Calculated results with some random noise added

formula	symmetry	case	theory	remark	result
wurtzite AlN	-	C_N substitutional defect as a nearest neighbour of Ge on the Al sublattice	approximate HSE06	-	binding energy (positive if they attract) (C_N(-1) + Ge_Al(+1) → C_N–Ge_Al(0)) 1.36 eV
bulk hexagonal BN	-	nearest-neighbour pair of the B monovacancy and O substituting for N	approximate HSE06	v_B can rearrange into a lower defect	defect-pair binding energy for O_N(+1) + v_B(-1) → O_N–v_B(0) 3.09 eV
diamond cubic Si	Fd-3m	interstitial O atom next to the Te_Si substitutional defect	approximate HSE06	-	binding energy of the 0 complex 0.1 eV
HfZrO4	Pc	nearest-neighbor pair of a H atom at an interstitial site and a vacant O site, an ordered alloy	approximate HSE06	-	complex binding energy with E_F at the host's own trapped hole's level -0.14 eV
zinc-blende InP	F-43m	C_P-Mg_In pair	approximate HSE06	-	binding energy evaluated at mid-gap -0.46 eV
sapphire (Al2O3)	-	single Ge atom replacing Al paired with the Cl_O substitutional defect at nearest-neighbour distance	approximate HSE06	-	energy lowering upon pairing, Cl_O(+1) + Ge_Al(-1) → Cl_O–Ge_Al(0) 1.21 eV
tetragonal SrTiO3	-	vacancy on the Sr site next to a H atom at an interstitial site	approximate HSE06	sensitive to the host's soft mode; the perfect host can distort, which the reference lacks; the host may rearrange around v_Sr–H_i(+1); the host may rearrange around v_Sr(0)	binding energy (positive if they attract) (Fermi level at the host's own trapped hole's level) 0.97 eV
wurtzite GaN	-	first-neighbour pair formed by the Mg_Ga substitutional defect and the Li interstitial	approximate HSE06	-	binding energy (positive if they attract) (between neutral defects) 3.48 eV
crystalline InGaZnO4, with Ga and Zn ordered in rows	-	vacant O site next to the Ga monovacancy	approximate HSE06	v_Ga(-2) can rearrange into a lower defect; v_Ga can rearrange into a lower defect	pair binding energy (v_Ga(-2) + v_O(+2) → v_Ga–v_O(0)) 2.43 eV
alpha-quartz SiO2	-	complex of a C_O substitution and a vacant oxygen site	approximate HSE06	C_O–v_O(0) has rearranged away from the named sites	binding energy of the complex formed via C_O(0) + v_O(0) → C_O–v_O(0) 1.18 eV
diamond-cubic Ge	Fd-3m	S at a Ge site paired with substitutional Sb on the Ge sublattice	approximate HSE06	-	binding energy when E_F lies at the valence band's top 0.38 eV
monoclinic HfO2	-	F interstitial immediately neighbouring C at a site normally held by O	approximate HSE06	the host may rearrange around C_O–F_i(-1); C_O–F_i can rearrange into a lower defect; F_i can rearrange into a lower defect	binding energy of the complex formed via C_O(0) + F_i(-1) → C_O–F_i(-1) 1.33 eV